ML-r2SCAN+U gives FeTe2O5Cl (P21/c) a longitudinal sound speed of 4.0 km/s. ML-r2SCAN gives ClF2In (P2/m, no. 10) an elastic constant (C12) of 18 GPa.